| formula | space group | functional | elastic constant (C12) [GPa] |
|---|---|---|---|
| Ca₃SnIrO₆ | C2/c | ML-DFT (r2SCAN) | 90 |
| K₉Sr₄Ga₃SnSe₁₄ | P2₁/c | ML-r2SCAN+rVV10 | 17 |
| ScPt₉Al₂ | P4/mmm | ML-DFT (r2SCAN) | 191 |
| Ni₂CuAl₃ | P4/mmm | ML-DFT (r2SCAN) | 137 |
| CuNiSi | Pnma | ML-DFT (r2SCAN) | 148 |
| ordered MgZr₄.₅Ti₇.₅Sc₄N₁₇ | R3̄ | ML-DFT (r2SCAN) | 124 |
| La₅Np₄Se | Immm | ML-r2SCAN+rVV10 | 24 |
| LaYScZn | P4mm | ML-DFT (r2SCAN) | 24 |